ML estimates for materials that may not exist (not simulated directly):

ML-r²SCAN run on Bi2CaSiO6 (space group P2_1) finished: orientation-averaged linear expansion coefficient α(300 K) = 10.1 ppm/K
ML-r²SCAN, quasi-harmonic to first order run on RhNi3Ge8 (space group Pm-3m) finished: average linear CTE at 300 K (r2SCAN) = 13.1 ppm/K
ML-r²SCAN, quasi-harmonic to first order run on Mo4ZrNb7N16 (space group C2/m) finished: average linear CTE at 300 K (r2SCAN) = 5.8 ppm/K
ML-r²SCAN run on In3ScC10N12 (space group R3) finished: orientation-averaged linear expansion coefficient α(300 K) = 13.7 ppm/K
ML-r²SCAN run on Mn3K2S4 (space group P2/c) finished: orientation-averaged linear expansion coefficient α(300 K) = 18.6 ppm/K
ML-r²SCAN+rVV10, quasi-harmonic to first order run on La3AlCrTe7 (space group P63) finished: average linear CTE at 300 K (r2SCAN) = 12.9 ppm/K
ML-r²SCAN run on NaAlW2O8 (space group C2/c) finished: orientation-averaged linear expansion coefficient α(300 K) = 12.9 ppm/K
ML-r²SCAN+rVV10, quasi-harmonic to first order run on VRb3Te4 (space group Pnma) finished: average linear CTE at 300 K (r2SCAN) = 29.5 ppm/K
ML-r²SCAN run on CaZrSi2Ge2Pd6 (space group Pm-3m) finished: orientation-averaged linear expansion coefficient α(300 K) = 14.3 ppm/K
ML-r²SCAN run on BaYSi2 (space group Imm2) finished: orientation-averaged linear expansion coefficient α(300 K) = 11.9 ppm/K
ML-r²SCAN, quasi-harmonic to first order run on Sc3InGa (space group Pm-3m) finished: average linear CTE at 300 K (r2SCAN) = 11.7 ppm/K
ML-r²SCAN, quasi-harmonic to first order run on Ir16B3 (space group C2/c) finished: average linear CTE at 300 K (r2SCAN) = 6.6 ppm/K
ML-r²SCAN, quasi-harmonic to first order run on Rh2PtSn (space group R-3m) finished: average linear CTE at 300 K (r2SCAN) = 10.7 ppm/K
ML-r²SCAN, quasi-harmonic to first order run on Zn8AlTi9Sr6 (space group P-31m) finished: average linear CTE at 300 K (r2SCAN) = 13.1 ppm/K
ML-r²SCAN, quasi-harmonic to first order run on In4MgSr5 (space group P4/mmm) finished: average linear CTE at 300 K (r2SCAN) = 20.1 ppm/K
ML-r²SCAN run on In4As3N (space group P-43m) finished: orientation-averaged linear expansion coefficient α(300 K) = 5.6 ppm/K
ML-r²SCAN, quasi-harmonic to first order run on Ca2SnTiP4 (space group I-4) finished: average linear CTE at 300 K (r2SCAN) = 6.8 ppm/K
ML-r²SCAN, quasi-harmonic to first order run on Ir3Ge2 (space group P-3m1) finished: average linear CTE at 300 K (r2SCAN) = 8.3 ppm/K
ML-r²SCAN, quasi-harmonic to first order run on FeTlLiNaF6 (space group F-43m) finished: average linear CTE at 300 K (r2SCAN) = 36.2 ppm/K
ML-r²SCAN, quasi-harmonic to first order run on TiMoN (space group P4/nmm) finished: average linear CTE at 300 K (r2SCAN) = 6.0 ppm/K
ML-r²SCAN run on BiTi4Sb (space group C2/m) finished: orientation-averaged linear expansion coefficient α(300 K) = 10.6 ppm/K
ML-r²SCAN, quasi-harmonic to first order run on Ac4Al3BiO12 (space group Im-3m) finished: average linear CTE at 300 K (r2SCAN) = 10.1 ppm/K
ML-r²SCAN run on CaSiP2O8 (space group I-4) finished: orientation-averaged linear expansion coefficient α(300 K) = 8.9 ppm/K
ML-r²SCAN run on HfB (space group Cmcm) finished: orientation-averaged linear expansion coefficient α(300 K) = 5.8 ppm/K